Estimated by a model fitted to DFT

ML-predicted HSE06 predicts that Se on O's site next to interstitial vanadium (V, which isn't a vacancy) in monoclinic HfO2 in P21/c (remark: shallow levels aren't counted) has an ε(5+/3+) − Ev of 1.22 eV. ML-predicted HSE06 gives O on Sn's site next to Si on Sn's site in α-SnO in P4/nmm a binding energy Eb for O_Sn[0] + Si_Sn[0] → (O_Sn-Si_Sn)[0] (energy released on pairing) of 0.22 eV.